Machine-learning estimates, not calculations

β-Ga2O3 in C2/m, interstitial Ga next to interstitial O by ML-HSE06 hybrid DFT -> E_bind ((Ga_i-O_i)[+] formed from Ga_i[3+] + O_i[2-], isolated defects minus complex) 3.6 eV